Estimated by a model fitted to DFT

With ML-predicted HSE06, we obtain for an interstitial H atom directly beside one P atom in place of a host C atom in 3C-SiC in F-43m a binding energy of the complex formed via P_C(+1) + H_i(-1) → P_C–H_i(0) of 0.84 eV.
With surrogate HSE06, we obtain for an interstitial H atom with the Ag_C substitutional defect as its nearest neighbour in C in Fd-3m (remark: shallow levels aren't counted) a transition level above valence band (0/-1) of 2.07 eV.